# Values estimated by a neural network for real and hypothetical materials (not simulated directly)

ML-r2SCAN meta-GGA run on orthorhombic AlRhSc2Ge4 [Amm2, No. 38] finished: ΔE_f = -0.58 eV per atom
ML-r2SCAN meta-GGA run on WMoSeS3 [P-6m2] finished: optical dielectric constant calculated with r2SCAN = 11.6
ML-HSE06 + spin-orbit coupling run on In0.5Al0.0625Ga0.4375As/ZnTe heterostructure on Zn0.5625Cd0.4375Te(001) (remark: this method failed a lab check) finished: conduction-band offset (ZnTe minus In0.5Al0.0625Ga0.4375As) = 1.39 eV
ML-HSE06 hybrid DFT run on CuAlW2O8 [P2/c] finished: estimated energy gap = 1.87 eV
ML-r2SCAN meta-GGA run on orthorhombic Ni11P2H2Pd3 [Imma, No. 74] finished: shear modulus G = 68 GPa
ML-r2SCAN meta-GGA run on tetragonal IrRh4N3(112) surface [P4mm, No. 99] finished: surface formation energy = 1.76 J m-2
ML-r2SCAN meta-GGA run on rhombohedral Zn3GaPt7Ca2 [R-3m, No. 166] finished: ω_p = 3.92 eV
ML-r²SCAN+rVV10 run on rhombohedral PbGeB2O6 [R-3, No. 148] finished: estimated energy gap = 4.56 eV
ML-r²SCAN with HSE06's shift run on Si0.79Y0.21O1.703N0.128 glass (remark: a learned potential made the glass; this method failed a lab check) finished: estimated Tauc-plot optical bandgap = 5.99 eV
ML-r²SCAN+rVV10 run on tetragonal MgAg2GeS4(110) surface [P-42m, No. 111], from the bulk band edges finished: ionization potential (IP) = 6.05 eV
ML-PBEsol+U, on the structure from r²SCAN run on cubic W2La3P3N12 [Ia-3d, No. 230] finished: ε_∞ = 10.3
ML-r2SCAN meta-GGA run on triclinic AuPt2CuSe(11-1) surface [P1, No. 1] finished: OOH adsorption energy (r2SCAN) = 3.84 eV
ML-r2SCAN meta-GGA run on tetragonal Co5Ga9In6Zr8Y12 [P4/nmm, No. 129] finished: shear modulus G = 49 GPa
ML-r2SCAN meta-GGA run on Mo3Ga/H-terminated diamond(111) contact finished: interfacial energy per unit area (γ_int) = 1.38 J m-2
ML-r²SCAN+rVV10 run on monoclinic Sc2PtS4 [P21/c, No. 14] finished: estimated energy gap = 1.07 eV
ML-r²SCAN+rVV10 with HSE06 band edges run on rhombohedral Sb2Te3(0001) covered by orthorhombic BaZnOS(110) finished: valence-band offset (BaZnOS minus Sb2Te3) = -0.44 eV
ML-r²SCAN with HSE06 band edges run on monoclinic LaSO4Cl [P21/c, No. 14], oxygen self-interstitial, under the most favorable growth conditions for the defect (remark: further charges may be stable) finished: formation energy for E_F in the middle of the band gap = 2.63 eV
ML-r²SCAN+rVV10 with HSE06 band edges run on marcasite-type NiSb2(110) contact to cubic CaS(100) (remark: this method failed a lab check) finished: n-type Schottky barrier height = 1.71 eV
ML-HSE06 hybrid DFT run on monoclinic Al2BaTe4(11-1) surface [P2/m, No. 10], from the bulk band edges finished: ionization potential (IP) = 5.58 eV
ML-r2SCAN meta-GGA run on hexagonal Ir5Ba(30-31) surface [P6/mmm, No. 191] finished: workfunction = 3.67 eV
ML-r²SCAN+rVV10 run on triclinic AsH19C8S3N5O [P1, No. 1] finished: bulk modulus B = 13.3 GPa
ML-r2SCAN meta-GGA run on tetragonal La2Nb14B14Ru7Au3 [I4/mmm, No. 139], neutral boron-site vacancy, boron chemical potential at its upper limit finished: defect formation energy = 2.37 eV
ML-r²SCAN with HSE06 band edges run on HfNi2Ga/InP(110) contact (remark: this method failed a lab check) finished: n-type Schottky barrier height = 0.22 eV
ML-r²SCAN+rVV10 with HSE06 band edges run on rhombohedral ZrS2 [R-3m, No. 166], tantalum at the zirconium position, under the most favorable growth conditions for the defect (remark: further charges may be stable) finished: formation energy for E_F in the middle of the band gap = 0.01 eV